Formula	Symmetry	System	Method	Remark	Defect formation energy ΔHD,q (q = 0, EF = EV) [eV]
LiInSe2	Pna21, no. 33	Mg-for-In substitution, in the growth that favours it most	ML-r2SCAN+rVV10 with HSE06 band edges	further charges may be stable	1.19
Y(HF)(BF4)2F	P21/m	interstitial F, in the growth that favours it most	ML-r2SCAN with HSE06 band edges	further charges may be stable	1.99
Ca2BeO3	Fm-3m	interstitial O, in the growth that favours it most	ML-r2SCAN with HSE06 band edges	further charges may be stable	1.75
ScSb3Cs6	R-3m	Cs on Sb's site, in the growth that favours it most	ML-r2SCAN+rVV10 with HSE06 band edges	further charges may be stable	1.68